## W4SeS (P4mm)
ML-r2SCAN+rVV10 results
shear modulus G: 64 GPa